Provenance: each value below was estimated by a machine-learned model emulating the named method, and none was calculated or measured. Some random noise has been added.

Next is interstitial Hf sitting between the LaCu<sub>2</sub> film and the Ge (110) surface (remark: an idealized interface), where surrogate r2SCAN puts the segregation energy at -2.46 eV.
Method: surrogate r2SCAN; property: segregation energy; structure: Ag at an interstitial site at an interface site in the Sc/Si (001) stack (remark: an idealized interface); value: about -2.4 eV.
At the surrogate r2SCAN level, the segregation energy (minimum dopant energy over interface sites minus its energy within the semiconductor) for Al occupying one Ge site at the plane of contact between ZrMo<sub>2</sub> (relaxed from COD 1522745) and Ge (111) (remark: an idealized interface) is -1.42 eV.
For the segregation energy (dopant energy at the best interface site minus that inside the semiconductor) of an interface between BaSi and Ge (111) containing a single Pd interstitial (remark: an idealized interface), surrogate r2SCAN yields -1.8 eV.
Property: segregation energy per atom (most stable interface position minus a position inside the semiconductor); system: an interface between Fe<sub>3</sub>Si and SiGe (110) containing an extra Zr atom between lattice sites (remark: an idealized interface); surrogate r2SCAN value: -2.8 eV.
For the C interstitial at the boundary between SiGe (110) and a film of Sb (remark: an idealized interface), the segregation energy (dopant energy at the best interface site minus that inside the semiconductor) expected from surrogate r2SCAN is -0.96 eV.
The surrogate r2SCAN functional places the dopant segregation energy (positive if the dopant prefers the semiconductor interior to every interface site) for an extra S atom between lattice sites at the interface that SiGe (110) forms with Cr<sub>3</sub>Si (A15) (remark: an idealized interface) at -1.57 eV.
The interfacial segregation energy that surrogate r2SCAN assigns to a substitutional Al atom placed at the V<sub>3</sub>Ge-on-Si (001) interface (remark: an idealized interface) is about -1.66 eV.
Estimated segregation energy (best interface site versus semiconductor bulk, negative values favour pile-up) for a single Au interstitial at the boundary between SiGe (001) and a film of EuSi<sub>2</sub> (remark: an idealized interface) (surrogate r2SCAN): about -3.0 eV.
